Estimated by a model fitted to DFT

hafnium dioxide (#29), (O_i + Ni_i) complex | ML-estimated hybrid DFT (HSE06) (remark: shallow levels aren't counted) | charge-state transition level (3+/2+) referenced to the VBM 1.06 eV